Estimates from a network trained on simulations for real and hypothetical materials:

When ScIn6Sr [Amm2] is calculated with ML-r2SCAN meta-GGA, the plasma frequency is 4.7 eV.
When AuBi5Ca6 [Cmmm] is calculated with ML-r²SCAN+rVV10, the plasma frequency is 4.0 eV.
We ran ML-r2SCAN meta-GGA on Be2CuIn2S3 [C2/c] and found that its plasma frequency is 2.8 eV.
When GaMn3V4 [Pmmm] is calculated with ML-r2SCAN meta-GGA, the plasma frequency is 3.6 eV.
When Cu5Ir [C2/m] is calculated with ML-r2SCAN meta-GGA, the plasma frequency is 4.9 eV.
We ran ML-r2SCAN meta-GGA on CuSiV [Pnma] and found that its plasma frequency is 1.3 eV.
When Pd2Sn2Ti [C2/m] is calculated with ML-r2SCAN meta-GGA, the plasma frequency is 3.1 eV.
We ran ML-r2SCAN meta-GGA on Ge2Ni2Sr [C2/m] and found that its plasma frequency is 4.2 eV.
When Fe4Ni3 [P1] is calculated with ML-r2SCAN meta-GGA, the plasma frequency is 5.6 eV.
When Se2TeZr [P21/m] is calculated with ML-r²SCAN+rVV10, the plasma frequency is 0.9 eV.
We ran ML-r2SCAN meta-GGA on BCu6MoSbTi4 [P-6m2] and found that its plasma frequency is 2.2 eV.
We ran ML-r2SCAN meta-GGA on CaIrLaO6 [R3m] and found that its plasma frequency is 0.8 eV.